We used a machine-learned model to estimate what the named method would give for every value below; these are not calculations or measurements. Some random noise has been added.

With exchange and correlation described by ML-predicted DFT-r2SCAN, the dopant segregation energy (best interface site relative to the semiconductor interior, negative if the interface is preferred) for zirconium at an interstitial site at an interface site in the ErSb/Si(110) stack (remark: an idealized interface) is -2.9 eV.
At the ML-predicted DFT-HSE06 level, the incremental binding energy (separate cluster and interstitial minus the combined complex, all neutral) for the complex formed when an interstitial fluorine atom joins a monovacancy with two Mg substituted in its first shell in Si is 2.96 eV.
The ML-predicted DFT-r2SCAN prediction for the relaxed separation work (lower of the values for leaving the impurity on the film or on the substrate) of Cd(0001) on tetragonal zirconia-type ZrO2(101) with 4.4e14 atoms/cm² of manganese where the two meet (remark: not checked against measurements) is 0.7 J/m².
System: one platinum atom in an interstitial position at an interface site in the Nb5Si3/Ge(001) stack (remark: an idealized interface); functional: ML-predicted DFT-r2SCAN; segregation energy (dopant energy at the best interface site minus that inside the semiconductor): about -3.1 eV.
The short answer is that the ML-predicted DFT-r2SCAN relaxed work of separation (cost per unit area of detaching the film, with the impurity on the more favourable face) for Pt(111) deposited over 6.3 atoms of chlorine per square nanometre on α-cristobalite-type SiO2(001) (remark: not checked against measurements) is 0.7 J/m².
When interstitial sodium at the Ge(001) face beneath a layer of a-PrYO3 (remark: an idealized interface; a learned potential made the glass) is treated with ML-predicted DFT-r2SCAN, the best-site segregation energy is -1.28 eV.
For a system consisting of Bi(0001) deposited over nitrogen impurities at 1.3e15 cm⁻² on NiSi2(110) (remark: not checked against measurements), the ML-predicted DFT-r2SCAN work of separation (relaxed, with the impurity staying on whichever surface gives the lower energy) is 0.49 J/m².
The predicted binding energy (positive if they attract) (between neutral defects) for a tungsten atom occupying a boron lattice site next to manganese in an interstitial position in zinc-blende boron nitride, using ML-predicted DFT-HSE06, is 1.19 eV.
For the Mn_i defect placed at the NbGe2-on-Si(001) interface (remark: an idealized interface), ML-predicted DFT-r2SCAN gives the interface segregation energy as about -1.8 eV.
Within the ML-predicted DFT-HSE06 approximation, the binding energy (positive if they attract) (between neutral defects) for the Zr–Zr complex (Zr_Si–Zr_i) in Si2N2O (Cmc2_1) takes the value about 1.2 eV.
The table lists the ML-predicted DFT-HSE06 association energy for neutral defects (energy released on pairing) for a Si_O-Ga_Sn pair in tetragonal stannous oxide as about 1.0 eV.
Note on Ba on Sn's site next to interstitial Pd in rutile SnO2 (P42/mnm): pairing energy (isolated defects minus complex) for neutral defects with ML-predicted DFT-HSE06 is 4.41 eV.
System: Ru(0001) deposited over phosphorus impurities at 7.7e14 cm⁻² on Ta2C(01-12) (remark: not checked against measurements); functional: ML-predicted DFT-r2SCAN; interfacial work of separation: 3.0 J/m².
At the ML-predicted DFT-HSE06 level, the binding energy (isolated defects minus complex) for neutral defects for a zirconium substitutional on boron neighboring a magnesium substitutional on boron (Zr$_{B}$–Mg$_{B}$) in zinc blende boron nitride is 4.3 eV.
Going by ML-predicted DFT-HSE06, the pair binding energy (neutral defects, positive = bound) for a Cr-for-Sc substitution neighboring a F-for-O substitution (Cr_Sc–F_O) in cubic scandium(III) oxide should be 1.0 eV.
Within the ML-predicted DFT-r2SCAN approximation, the relaxed separation energy per unit area for Na(110) deposited over 5.1 atoms/nm² of chlorine on baddeleyite-type ZrO2(111) (remark: not checked against measurements) takes the value 0.8 J/m².
